Formula, Symmetry, System, Theory, Energy change on hydrogen adsorption using the HSE06 hybrid functional with Grimme's D4 dispersion [eV]
cubic CaPd2Bi, Fm-3m, (1 1 1) facet, an ML model of the study of adsorption in HSE06+D4 (starting from r2SCAN's structures), -0.4